These calculated values have been blurred a little, so none is exact

Carbon on the oxygen site (C_O) in α-alumina (space group R-3c, #167) was studied in approximate HSE06 (remark: C_O(+4) may not be converged), where its charge-state transition level (4+/3+) referenced to the VBM equals 1.6 eV.
Within approximate HSE06, the hydrogen–fluorine complex (H_i–F_O) in IGZO (InGaZnO4) (space group P2/m, #10) (chemically ordered alloy) is found to have a complex binding energy (neutral defects, positive means attraction) of 0.31 eV.
Within approximate HSE06, the titanium–boron complex (Ti_Mg–B_Mg) in rock salt magnesium oxide (remark: B_Mg–Ti_Mg can rearrange into a lower defect) is found to have a charge-state transition level (3+/2+) referenced to the VBM of 2.57 eV.
Within approximate HSE06, N on O's site next to interstitial F in alpha-quartz SiO2 (space group P3221) (remark: N_O–F_i can rearrange into a lower defect; F_i can rearrange into a lower defect) is found to have a complex binding energy (neutral defects, positive means attraction) of 2.63 eV.
Within approximate r2SCAN, hydrogen hopping between interstitial positions in gallium arsenide (GaAs) (space group F-43m, #216) (zinc-blende, -1 charge state) is found to have an energy barrier for three-dimensional migration of 0.86 eV.
Within approximate r2SCAN, zinc hopping between interstitial positions in gallium oxide (Ga2O3) (space group C2/m, #12) (β-phase, +2 charge state) is found to have a migration barrier E_m in the [0 1 0] direction of 0.06 eV.
Within approximate HSE06, the zirconium–carbon complex (Zr_Hf–C_O) in monoclinic hafnium oxide (space group P21/c, #14) is found to have a complex binding energy (C_O^2- + Zr_Hf^0 -> (C_O–Zr_Hf)^2-, positive means attraction) of 0.18 eV.
Al on Zr's site next to Ti on Hf's site in HfZrO4 (space group Pc) (an ordered alloy) was studied in approximate HSE06, where its complex binding energy (Al_Zr^- + Ti_Hf^2- -> (Al_Zr–Ti_Hf)^3-, positive means attraction) equals 0.11 eV.
Mg on Zr's site next to Y on Zr's site in monoclinic ZrO2 (space group P21/c) was studied in approximate HSE06, where its complex binding energy (E_F at the CBM, positive means attraction) equals -0.36 eV.
Within approximate HSE06, the yttrium–lanthanum complex (Y_Hf–La_Hf) in zircon-type hafnium silicate is found to have a complex binding energy (E_F at the CBM, positive means attraction) of -0.41 eV.
B on Si's site next to Ge on Si's site in 4H-SiC (space group P63mc) was studied in approximate HSE06, where its complex binding energy (neutral defects, positive means attraction) equals 0.15 eV.
Within approximate r2SCAN, boron hopping between interstitial positions in gallium nitride (GaN) (space group P63mc, #186) (wurtzite, +3 charge state) is found to have a (0 0 1) in-plane migration barrier of 0.99 eV.
Te on As's site next to a vacancy of Al in zinc-blende AlAs (space group F-43m) was studied in approximate HSE06 (remark: v_Al can rearrange into a lower defect), where its complex binding energy (E_F at the CBM, positive means attraction) equals 2.21 eV.
N on O's site next to Zr on La's site in hexagonal La2O3 (space group P-3m1) was studied in approximate HSE06, where its complex binding energy (E_F at the CBM, positive means attraction) equals 0.28 eV.
The vacancy–carbon complex (V_In–C_P) in zinc blende indium phosphide was studied in approximate HSE06 (remark: C_P–v_In(0) can rearrange into a lower defect; C_P–v_In can rearrange into a lower defect; v_In(0) can rearrange into a lower defect; the host may rearrange around v_In(0); v_In can rearrange into a lower defect), where its complex binding energy (C_P^- + V_In^0 + h⁺ -> (C_P–V_In)^0, positive means attraction) equals 2.09 eV.
Within approximate HSE06, the scandium–carbon complex (Sc_Al–C_N) in wurtzite aluminum nitride (space group P63mc, #186) is found to have a complex binding energy (C_N^- + Sc_Al^0 -> (C_N–Sc_Al)^-, positive means attraction) of -0.11 eV.
N migration by the interstitial mechanism in Cu2O (space group Pn-3m) (cuprite, charge -1) was studied in approximate r2SCAN (remark: At the lowest form the closed shell isn't the lowest electronic state; In HSE06 the form with 2 unpaired electrons is 0.26 eV lower, and its own barrier is 1.32 eV), where its energy barrier for three-dimensional migration equals 1.4 eV.
Phosphorus hopping between interstitial positions in yttrium oxide (Y2O3) (space group Ia-3, #206) (bixbyite, +5 charge state) was studied in approximate r2SCAN (remark: r2SCAN's barrier changed by -0.50 eV from the smaller supercell to the larger, so it may not be converged in the cell's size), where its energy barrier for three-dimensional migration equals 2.96 eV.
Within approximate HSE06, carbon on the oxygen site (C_O) in tetragonal rutile tin dioxide (remark: C_O(+4) may not be converged; the host may rearrange around C_O(+4)) is found to have a charge-state transition level (4+/2+) referenced to the VBM of 1.46 eV.
Within approximate HSE06, Pt on Si's site next to interstitial F in diamond cubic Si (space group Fd-3m) is found to have a complex binding energy (Pt_Si^0 + F_i^- -> (Pt_Si–F_i)^-, positive means attraction) of 1.62 eV.
Within approximate HSE06, N on O's site next to a vacancy of O in rutile GeO2 (space group P42/mnm) is found to have a charge-state transition level (+/-) referenced to the VBM of 3.23 eV.
Co migration by the interstitial mechanism in BN (space group F-43m) (zinc-blende, charge +1, unpaired electrons: 2) was studied in approximate r2SCAN, where its energy barrier for three-dimensional migration equals 1.55 eV.
Within approximate HSE06, the hydrogen–nitrogen complex (H_i–N_O) in rhombohedral lanthanum aluminate (space group R-3c, #167) is found to have a complex binding energy (neutral defects, positive means attraction) of 5.04 eV.
A cadmium divacancy (V_Cd–V_Cd) in zinc blende cadmium telluride (space group F-43m, #216) was studied in approximate HSE06 (remark: v_Cd–v_Cd can rearrange into a lower defect), where its charge-state transition level (2-/3-) under the CBM equals 0.02 eV.
Within approximate HSE06, N on C's site next to interstitial H in C (space group Fd-3m) is found to have a complex binding energy (N_C^+ + H_i^0 -> (N_C–H_i)^+, positive means attraction) of 1.62 eV.
The titanium–phosphorus complex (Ti_Mo–P_S) in 2H-molybdenum disulfide was studied in approximate HSE06 (remark: at or just beyond a band edge in HSE06), where its charge-state transition level (0/-) under the CBM equals 1.67 eV.
Within approximate HSE06, B on Si's site next to P on Si's site in Si2N2O (space group Cmc21) is found to have a complex binding energy (neutral defects, positive means attraction) of 5.31 eV.
Within approximate r2SCAN, indium hopping between interstitial positions in silicon nitride (Si3N4) (space group P63/m, #176) (β-phase, +1 charge state) is found to have a migration barrier E_m in the [0 0 1] direction of 0.12 eV.
Within approximate HSE06, the hydrogen–zinc complex (H_i–Zn_Ga) in zinc blende gallium antimonide (space group F-43m, #216) is found to have a complex binding energy (E_F at midgap, positive means attraction) of 0.57 eV.
Within approximate HSE06, the tin–magnesium complex (Sn_Zn–Mg_Zn) in zincite (zinc oxide) is found to have a complex binding energy (neutral defects, positive means attraction) of -0.78 eV.
Within approximate HSE06, aluminum on the zinc site (Al_Zn) in zinc telluride (ZnTe) (space group F-43m, #216) (remark: at or just beyond a band edge in HSE06) is found to have a charge-state transition level (+/-) referenced to the VBM of 2.33 eV.